an ML model of a dielectric-dependent hybrid+SOC gives a K₀.₅Ag₀.₅NbO₃/AgNbO₃ heterostructure on La₀.₅Y₀.₅ScO₃(001) (remark: this method failed a lab check) an Ec(AgNbO₃) - Ec(K₀.₅Ag₀.₅NbO₃) of -0.04 eV.
an ML model of a dielectric-dependent hybrid+SOC predicts that a La₀.₅Y₀.₅ScO₃/NaSbO₃ heterostructure on KSbO₃(001) (remark: this method failed a lab check) has an Ec(NaSbO₃) - Ec(La₀.₅Y₀.₅ScO₃) of -3.74 eV.
an ML model of a dielectric-dependent hybrid+SOC gives a β-Al₀.₇₅In₀.₅Ga₀.₇₅O₃/β-AlGaO₃ heterostructure on β-AlGaO₃(−201) (remark: this method failed a lab check) an Ec(β-AlGaO₃) - Ec(β-Al₀.₇₅In₀.₅Ga₀.₇₅O₃) of 0.80 eV.
an ML model of a dielectric-dependent hybrid+SOC gives a Ca₀.₅Pb₀.₅HfO₃/AgNbO₃ heterostructure on LaAl₀.₅Sc₀.₅O₃(001) (remark: this method failed a lab check) an Ec(AgNbO₃) - Ec(Ca₀.₅Pb₀.₅HfO₃) of -2.42 eV.